A fitted model's guesses (not simulated directly)

We ran ML-r²SCAN+rVV10 on Sr3GaBi [C2/m] and found that its resistivity–mean free path product along the best axis is 44.8 ×10⁻¹⁶ Ω m². When K2Y2Bi2S [I4/mmm, #139] is calculated with ML-r²SCAN+rVV10, the resistivity–mean free path product along the best axis is 100 ×10⁻¹⁶ Ω m². When DySc3Al7 [R-3c] is calculated with ML-r2SCAN, the resistivity–mean free path product along the best axis is 16.9 ×10⁻¹⁶ Ω m². We ran ML-r2SCAN on La4Sc2Al3As8Pt3 [P3m1] and found that its resistivity–mean free path product along the best axis is 28.9 ×10⁻¹⁶ Ω m². When Ca2Al18Cu9Ag2 [P4mm, #99] is calculated with ML-r2SCAN, the resistivity–mean free path product along the best axis is 10.9 ×10⁻¹⁶ Ω m². We ran ML-r2SCAN on RhPd9Pt2 [P4/mmm, #123] and found that its resistivity–mean free path product along the best axis is 6.70 ×10⁻¹⁶ Ω m². When Au8AlSn2 [C2/m, #12] is calculated with ML-r2SCAN, the resistivity–mean free path product along the best axis is 12.7 ×10⁻¹⁶ Ω m². We ran ML-r2SCAN on Sn2PdSb [Amm2, #38] and found that its resistivity–mean free path product along the best axis is 11.7 ×10⁻¹⁶ Ω m².